Machine-learning estimates, not calculations

4H-SiC [P6$_3$mc], complex of silicon-site vanadium and carbon-site germanium by estimated HSE06 => association energy for Ge$_{C}^{0}$ + vanadium$_{Si}^{0}$ → (Ge$_{C}$–vanadium$_{Si}$)$^{0}$ (positive = bound) 0.56 eV
orthorhombic YF3, interstitial S, q = -2 by ML-estimated r2SCAN => migration barrier 1.11 eV
zinc-blende GaSb, Na-on-Ga substitution as a nearest neighbour of La substituting for Ga by ML-estimated HSE06 => binding energy (positive if they attract) (La_Ga(0) + Na_Ga(-2) → La_Ga–Na_Ga(-2)) 0.03 eV
InGaZnO4 [P2/m], substitutional tin on the zinc sublattice paired with zirconium in place of one indium atom, an ordered alloy by ML-HSE06 (remark: shallow levels aren't counted) => +3/+2 level relative to the VBM 2.77 eV